Surrogate-model predictions

{"formula": "Hf0.5Zr0.5O2 in hafnia's polar orthorhombic form, with Hf and Zr in alternate (001) planes", "case": "La_Zr-Re_Zr pair", "xc": "estimated HSE06", "remark": "shallow levels aren't counted", "thermodynamic charge transition level (+2/+1) from the valence band [eV]": 2.62}
{"formula": "zircon (ZrSiO4)", "case": "F_O-F_O pair", "xc": "ML-predicted HSE06", "remark": "shallow levels aren't counted", "transition level above valence band (0/-2) [eV]": 5.97}
{"formula": "wurtzite GaN", "case": "Te substituting for N and an extra F atom between lattice sites on neighbouring sites", "xc": "surrogate HSE06", "remark": "shallow levels aren't counted", "thermodynamic charge transition level (+1/0) from the valence band [eV]": 0.82}
{"formula": "4H-SiC", "case": "nearest-neighbor pair of a Cu_i interstitial and P replacing a Si atom", "xc": "surrogate HSE06", "binding energy of the neutral pair [eV]": 1.35}
{"formula": "rutile SnO2", "case": "Li_Sn-Ta_Sn complex", "xc": "ML-estimated HSE06", "binding energy (positive if they attract) (Li_Sn(0) + Ta_Sn(+1) → Li_Sn–Ta_Sn(+1)) [eV]": 0.74}
{"formula": "wurtzite ZnO", "case": "N substituting for O next to S replacing an O atom", "xc": "surrogate HSE06", "binding energy associated with N_O(+3) + S_O(0) → N_O–S_O(+3) [eV]": 0.7}
{"formula": "fluorite CaF2", "case": "nearest-neighbor pair of a H_i interstitial and C in place of one F atom", "xc": "ML-predicted HSE06", "remark": "shallow levels aren't counted", "ε(+6/+4) measured down from the conduction band edge [eV]": 7.27}
{"formula": "La2O3", "sg": "P-3m1", "case": "migration of interstitial Sr, hexagonal, charge +2", "xc": "ML-predicted r2SCAN", "migration barrier [eV]": 1.44}
{"formula": "HfO2", "sg": "Pca21", "case": "N at an O site beside a Li_Hf substitution", "xc": "estimated HSE06", "remark": "shallow levels aren't counted", "ε(+1/0) above the valence band maximum [eV]": 2.25}
{"formula": "cubic BN", "case": "missing N atom paired with a Li interstitial", "xc": "ML-predicted HSE06", "defect-pair binding energy for v_N(-1) + Li_i(-1) → v_N–Li_i(-2) [eV]": 4.12}
{"formula": "Si", "sg": "Fd-3m", "case": "+1 state of the Zr_Si–V_Si complex, diamond-cubic", "xc": "estimated r2SCAN", "migration barrier [eV]": 1.95}
{"formula": "GeO2", "sg": "P42/mnm", "case": "Ga_i carrying total charge +1, rutile", "xc": "ML-estimated r2SCAN", "migration enthalpy [eV]": 0.8}